Estimates, from a fitted model

For each compound: ML-estimated volume per atom [Å³]; ML-estimated room-temperature thermal conductivity [W/(cm K)]; ML-estimated formation enthalpy [eV/atom]
CoNa₅STe₂ = 26.6, 0.0106, -0.91
BaF₁₁RbZr₂ = 15.40, 0.0109, -3.95
GaNd₄SbSe₉ = 25.6, 0.0061, -1.60
KYbCuS3 = 22.1, 0.0143, -1.44
Er₂K₃LiSe₅ = 27.9, 0.0108, -1.77
Be₃Cd₄Ge₃O₁₂S = 13.45, 0.0408, -1.99
Ba0.4Cd0.6Ge3Te4 = 29.1, 0.0065, -0.36
Cu₃O₁₂S₂₄Te₁₂V₂ = 22.7, 0.0135, -0.47